Properties predicted by machine learning:

Cr(110) on BeO(11−20) (wurtzite structure) was studied in ML-r2SCAN+rVV10 (remark: this method failed a lab check), where its wetting angle equals 131 deg.
Within ML-r2SCAN+rVV10, a film of Sb(0001) on TiO2(001) (brookite type) (remark: this method failed a lab check) is found to have a wetting angle of 85 deg.
Within ML-r2SCAN+rVV10, Pt(001) on CaF2(110) (fluorite structure) (remark: this method failed a lab check) is found to have a wetting angle of 139 deg.
Within ML-r2SCAN+rVV10, a film of Sc(0001) on C49-type ZrSi2(001) (remark: this method failed a lab check) is found to have a wetting angle of 2 deg.
Within ML-r2SCAN+rVV10, a film of Hf(0001) on rock salt-type NbN(001) (remark: this method failed a lab check) is found to have a wetting angle of 55 deg.
Ag(111) on Si-ended Ti3SiC2(0001) (312 MAX structure) was studied in ML-r2SCAN+rVV10 (remark: this method failed a lab check), where its wetting angle equals 31 deg.
Mo(110) on Ti2N(110) (anti-rutile structure) was studied in ML-r2SCAN+rVV10 (remark: this method failed a lab check), where its wetting angle equals 84 deg.
Ir(111) on NbC(001) (rock salt structure) was studied in ML-r2SCAN+rVV10 (remark: this method failed a lab check), where its wetting angle equals 78 deg.
a film of Ir(001) on C-terminated antiperovskite-type Ti3AlC(001) was studied in ML-r2SCAN+rVV10 (remark: this method failed a lab check), where its wetting angle equals 57 deg.
Within ML-r2SCAN+rVV10, a film of Al(001) on zircon-type ZrSiO4(100) (remark: this method failed a lab check) is found to have a wetting angle of 108 deg.
a film of Ba(110) on lithium niobate-type LiTaO3(10−10) was studied in ML-r2SCAN+rVV10 (remark: this method failed a lab check), where its wetting angle equals 1 deg.
Within ML-r2SCAN+rVV10, a film of Co(0001) on A-type sesquioxide-type La2O3(0001) (remark: this method failed a lab check) is found to have a wetting angle of 121 deg.
a film of CuPd(110) on molybdenum disilicide-type WSi2(110) was studied in ML-r2SCAN+rVV10 (remark: this method failed a lab check), where its wetting angle equals 15 deg.
Within ML-r2SCAN+rVV10, a film of Pt(001) on FeSi-type RhSi(110) (remark: this method failed a lab check) is found to have a wetting angle of 52 deg.
Mg(0001) on N-ended Ta2N(0001) (ε-Fe2N structure) was studied in ML-r2SCAN+rVV10 (remark: this method failed a lab check), where its wetting angle equals 1 deg.
Within ML-r2SCAN+rVV10, Mo(110) on YOF(0001) (rhombohedral oxyfluoride structure) (remark: this method failed a lab check) is found to have a wetting angle of 145 deg.